Rough figures, taken from calculations and perturbed at random

crystal  system  theory  E_bind (In_Hf× + V_O•• -> (In_Hf-V_O)••, energy released on pairing) [eV]
monoclinic hafnium oxide  complex formed by an oxygen-site vacancy and an indium-for-hafnium substitution  approximate HSE06  0.81